Machine-learning estimates, not calculations

Compound  Symmetry  System  Theory  Remark  Result
4H-silicon carbide  P63mc  Be substituting for C next to F substituting for C (Be_C–F_C)  estimated HSE06  -  complex binding energy (Be_C^1- + F_C^3+ ⇌ (Be_C–F_C)^2+, energy released on pairing) 2.09 eV
ferroelectric orthorhombic hafnium oxide  -  Y substituting for Hf next to a vacant Hf site (Y_Hf–Va_Hf)  surrogate HSE06  shallow levels aren't counted  (3-/5-) level relative to the valence band maximum 2.18 eV
HZO  Pc  K substituting for Zr next to Cu at an interstitial site (K_Zr–Cu_i), an ordered alloy  ML-HSE06  shallow levels aren't counted  (3+/2+) level relative to the valence band maximum 0.54 eV
diamond-cubic Ge  Fd-3m  Cr on Ge's site next to interstitial C  estimated HSE06  -  complex binding energy (neutral pair from neutral constituents, energy released on pairing) 0.74 eV
zinc-blende GaAs  F-43m  F on As's site next to Mn on Ga's site  estimated HSE06  -  complex binding energy (F_As^2+ + Mn_Ga^1- ⇌ (F_As–Mn_Ga)^1+, energy released on pairing) 1.25 eV
bixbyite In2O3  Ia-3  Cl on O's site next to Sc on In's site  ML-predicted HSE06  -  complex binding energy (Fermi level at the host's own trapped hole's level, energy released on pairing) -0.12 eV
rock salt magnesium oxide  -  interstitial Sb diffusion, charge state +3  surrogate r2SCAN  -  migration barrier 2.06 eV
sinoite (disilicon dinitride oxide)  -  Al substituting for Si next to vanadium at an interstitial site  ML-HSE06  shallow levels aren't counted  (1-/2-) level relative to the valence band maximum 6.1 eV
bromellite (beryllium oxide)  -  Fe substituting for Be next to Cu at an interstitial site (Fe_Be–Cu_i)  ML-estimated HSE06  shallow levels aren't counted  (1-/2-) level relative to the valence band maximum 8.76 eV
monoclinic zirconia  -  In substituting for Zr next to Li at an interstitial site (In_Zr–Li_i)  estimated HSE06  shallow levels aren't counted  (1+/0) level relative to the valence band maximum 0.38 eV
corundum (alumina)  -  Mg substituting for Al next to Sn substituting for Al (Mg_Al–Sn_Al)  ML-HSE06  -  complex binding energy (Mg_Al^0 + Sn_Al^1+ ⇌ (Mg_Al–Sn_Al)^1+, energy released on pairing) 0.15 eV
cuprite cuprous oxide  -  K substituting for Cu next to S substituting for O (K_Cu–S_O)  estimated HSE06  -  complex binding energy (neutral pair from neutral constituents, energy released on pairing) -0.13 eV
zinc blende boron nitride  -  C substituting for N next to Zr substituting for B (C_N–Zr_B)  surrogate HSE06  -  complex binding energy (C_N^1- + Zr_B^0 ⇌ (C_N–Zr_B)^1-, energy released on pairing) -0.05 eV
rhombohedral lanthanum aluminate  -  interstitial Pt diffusion, charge state +1  ML-estimated r2SCAN  -  migration barrier 1.89 eV
2H-MoS2  P63/mmc  K on Mo's site next to Ti on Mo's site  estimated HSE06  -  complex binding energy (neutral pair from neutral constituents, energy released on pairing) 1.32 eV
zinc blende gallium phosphide  F-43m  C substituting for P next to F at an interstitial site (C_P–F_i)  estimated HSE06  shallow levels aren't counted  (0/2-) level relative to the valence band maximum 1.11 eV